Estimates for ideal, clean interfaces

| formula | method | remark | work of separation [J m⁻²] |
|---|---|---|---|
| NaBr(100)/PdP2O6(010) | estimated r²SCAN+rVV10 | - | 0.27 |
| Pm-3m YZn(111) on Pm-3n V3Ge(111) | estimated r²SCAN+rVV10 | - | 3.23 |
| Bi2Se3O10(11-1)/cubic SrZrO3(100) | estimated r²SCAN+rVV10 | - | 1.07 |
| CaO2(001)/ZnSiN2(010) | estimated r²SCAN+rVV10 | - | 0.86 |
| I4/m Ti5Se4(110) on P63/mmc Er(10-10) | estimated r²SCAN+rVV10 | - | 1.86 |
| SrAg5(0001)/ZrS2(0001) | estimated r²SCAN+rVV10 | this method failed a lab check: work of separation | 1.09 |
| Pm-3m YMg(110) on F-43m ZnSe(110) | estimated r²SCAN+rVV10 | this method failed a lab check: work of separation | 1.83 |
| P6/mmm AlB2(10-11) on P-6m2 NbN(10-12) | estimated r²SCAN+rVV10 | - | 3.49 |